{"compound": "Ba in the Cu matrix (T = 850 K)", "method": "ML-r2SCAN", "free energy of grain boundary segregation [eV]": -2.3}
{"compound": "Zn8Al15VO32", "space_group": "R-3m", "method": "ML-r2SCANh", "estimated bandgap energy [eV]": 2.7}
{"compound": "Br2BiF5(101)", "space_group": "Pnma, No. 62", "method": "ML-r2SCAN", "ionisation energy [eV]": 7.5}
{"compound": "cubic Mg3NF3 (100)/monoclinic ScTaO4 (110), fit 2", "method": "ML-r2SCAN+rVV10 with HSE06 band edges", "band offset VBM(Mg3NF3) − VBM(ScTaO4) [eV]": 1.4}